| Formula | Space group | System | Functional | Remark | Result |
|---|---|---|---|---|---|
| AgAlO2 | No. 33 | point defect Co_Al | ML-DFT-HSE06 | further charges may be stable | ε(+/0) − Ev 0.37 eV |
| Sc4Al7Ga6(211) slab | No. 229 | - | ML-DFT-r2SCAN | - | E_surf 0.98 J/m^2 |
| RaFeOsO6 | No. 149 | - | ML-DFT-r2SCAN | - | high-frequency dielectric constant 6.53 |
| In0.1875Ga0.8125As0.1875Sb0.8125/In0.6875Ga0.3125As on GaSb(001) | - | - | ML-HSE06 + spin-orbit coupling | this method failed a lab check | conduction band offset of In0.6875Ga0.3125As with respect to In0.1875Ga0.8125As0.1875Sb0.8125 -0.58 eV |
| CuHg2InSe4 | No. 121 | - | ML-r2SCAN+rVV10 | - | G-modulus 16.7 GPa |
| Si2N2O (110) contacted by NdZn (100) | - | - | ML-r2SCAN+rVV10 with HSE06 band edges | this method failed a lab check; 4f levels left out | n-type SBH 3.15 eV |
| YAtBr2 | No. 12 | - | ML-r2SCAN+rVV10 | - | estimated band gap Eg 3.15 eV |
| Ir4Si5 (001)/AuSn4 (010) interface | - | - | ML-r2SCAN+rVV10 | this method failed a lab check | ideal work of separation (W_sep) 1.80 J/m^2 |
| ScSb deposited on Ge (111) | - | - | ML-r2SCAN with HSE06 band edges | this method failed a lab check | n-type SBH 0.35 eV |
| amorphous Mg–Ge–O–N (25.9 at.% Mg, 17.2 at.% Ge, 50.1 at.% O and 6.8 at.% N) | - | - | ML-DFT-HSE06 | a learned potential made the glass | estimated band gap (tail states included) 3.92 eV |
| Sn2BC2P(310) slab | No. 36 | - | ML-DFT-r2SCAN | - | ionization potential (IP) 4.96 eV |
| amorphous As59Mg37Y4 oxide | - | - | ML-DFT-HSE06 | a learned potential made the glass | estimated band gap (tail states included) 4.59 eV |